Estimates for ideal, clean interfaces

We ran ML-estimated r²SCAN+rVV10 on hexagonal nickel nitride (0001) on top of tetragonal tin(110) and found that its ideal work of separation (W_sep) is 2.99 J/m^2. When cubic gold(100) on top of orthorhombic calcium metaborate (001) is calculated with ML-estimated r²SCAN+rVV10 (remark: this method failed a lab check: work of separation), the ideal work of separation (W_sep) is 0.53 J/m^2. We ran ML-estimated r²SCAN+rVV10 on cubic MgAg(110) on top of cubic lead sulfide (111) (remark: this method failed a lab check: work of separation) and found that its ideal work of separation (W_sep) is 0.53 J/m^2. When P-3m1 MgCl2(0001) on Fm-3m Rb2SnCl6(111) is calculated with ML-estimated r²SCAN+rVV10, the ideal work of separation (W_sep) is 0.22 J/m^2. We ran ML-estimated r²SCAN+rVV10 on rhombohedral Bi4Se3(0001) on top of rhombohedral Sb2TeSe2(0001) (remark: this method failed a lab check: work of separation) and found that its ideal work of separation (W_sep) is 0.35 J/m^2. When tetragonal iron palladium (001) on top of cubic lead fluoride (111) is calculated with ML-estimated r²SCAN+rVV10 (remark: this method failed a lab check: work of separation), the ideal work of separation (W_sep) is 1.43 J/m^2. We ran ML-estimated r²SCAN+rVV10 on cubic gallium arsenide (110) on top of monoclinic titanium trisulfide (001) and found that its ideal work of separation (W_sep) is 0.23 J/m^2. We ran ML-estimated r²SCAN+rVV10 on cubic aluminum(110) on top of hexagonal tantalum diboride (10-11) and found that its ideal work of separation (W_sep) is 2.14 J/m^2. We ran ML-estimated r²SCAN+rVV10 on hexagonal holmium(0001) on top of hexagonal CaIn2P2(0001) (remark: this method failed a lab check: work of separation) and found that its ideal work of separation (W_sep) is 2.41 J/m^2. When cubic Co2MnSi(110) on top of orthorhombic RuAl2(111) is calculated with ML-estimated r²SCAN+rVV10 (remark: this method failed a lab check: work of separation), the ideal work of separation (W_sep) is 3.31 J/m^2. We ran ML-estimated r²SCAN+rVV10 on trigonal Zr5Te6(10-10) on top of hexagonal niobium diselenide (0001) and found that its ideal work of separation (W_sep) is 0.5 J/m^2. When cubic palladium(110) on top of cubic V3Sn(100) is calculated with ML-estimated r²SCAN+rVV10, the ideal work of separation (W_sep) is 4.54 J/m^2. When cubic nickel monoaluminide (110) on top of tetragonal NbIr(101) is calculated with ML-estimated r²SCAN+rVV10, the ideal work of separation (W_sep) is 3.84 J/m^2. When Pm-3n Nb3Te(110) on F-43m CuCl(110) is calculated with ML-estimated r²SCAN+rVV10 (remark: this method failed a lab check: work of separation), the ideal work of separation (W_sep) is 2.6 J/m^2. We ran ML-estimated r²SCAN+rVV10 on C2/m TaSb2(001) on F-43m YNiSb(110) (remark: this method failed a lab check: work of separation) and found that its ideal work of separation (W_sep) is 2.27 J/m^2. When hexagonal hafnium(10-10) on top of trigonal tantalum hemicarbide (10-10) is calculated with ML-estimated r²SCAN+rVV10, the ideal work of separation (W_sep) is 7.58 J/m^2. When Fm-3m ScS(100) on P63mc AlN(11-20) is calculated with ML-estimated r²SCAN+rVV10 (remark: this method failed a lab check: work of separation), the ideal work of separation (W_sep) is 2.36 J/m^2. When hexagonal copper(II) sulfide (0001) on top of rhombohedral aluminum fluoride (10-11) is calculated with ML-estimated r²SCAN+rVV10 (remark: this method failed a lab check: work of separation), the ideal work of separation (W_sep) is 0.4 J/m^2. When orthorhombic V3B4(001) on top of hexagonal tantalum diboride (10-11) is calculated with ML-estimated r²SCAN+rVV10, the ideal work of separation (W_sep) is 4.36 J/m^2. We ran ML-estimated r²SCAN+rVV10 on orthorhombic cesium peroxide (010) on top of hexagonal cadmium sulfide (0001)A and found that its ideal work of separation (W_sep) is 0.67 J/m^2. We ran ML-estimated r²SCAN+rVV10 on Pnma LaLuO3(100) on Pm-3m CsPbCl3(110) and found that its ideal work of separation (W_sep) is 0.79 J/m^2. When cubic gallium arsenide (111)B on top of cubic potassium oxide (111) is calculated with ML-estimated r²SCAN+rVV10, the ideal work of separation (W_sep) is 1.38 J/m^2. We ran ML-estimated r²SCAN+rVV10 on cubic potassium hexachloroplatinate (110) on top of tetragonal silver indium selenide (101) and found that its ideal work of separation (W_sep) is 0.21 J/m^2. When I4/mcm Nb5Ge3(110) on Fm-3m LaH2(110) is calculated with ML-estimated r²SCAN+rVV10, the ideal work of separation (W_sep) is 1.82 J/m^2. When cubic TmNiSb(100) on top of tetragonal strontium orthotitanate (001) is calculated with ML-estimated r²SCAN+rVV10, the ideal work of separation (W_sep) is 1.16 J/m^2. When cubic tantalum(110) on top of cubic copper(I) bromide (111)A is calculated with ML-estimated r²SCAN+rVV10 (remark: this method failed a lab check: work of separation), the ideal work of separation (W_sep) is 2.05 J/m^2. We ran ML-estimated r²SCAN+rVV10 on orthorhombic silver sulfate (011) on top of cubic potassium zinc fluoride (110) and found that its ideal work of separation (W_sep) is 0.75 J/m^2. When the tantalum carbide (110)/lead(001) interface is calculated with ML-estimated r²SCAN+rVV10 (remark: this method has passed no lab check, and failed one on pairs that react), the separation work is 2.09 J/m^2. We ran ML-estimated r²SCAN+rVV10 on cubic potassium(110) on top of tetragonal PdHg(110) and found that its ideal work of separation (W_sep) is 1.08 J/m^2. When P-6m2 TaN(10-10) on P4/mmm CoPt(001) is calculated with ML-estimated r²SCAN+rVV10, the ideal work of separation (W_sep) is 3.52 J/m^2. When P63/mmc Ti2InN(0001) on Pnnm CuSe2(101) is calculated with ML-estimated r²SCAN+rVV10, the ideal work of separation (W_sep) is 4.42 J/m^2. When hexagonal palladium monotelluride (10-10) on top of cubic gold(100) is calculated with ML-estimated r²SCAN+rVV10, the ideal work of separation (W_sep) is 1.61 J/m^2.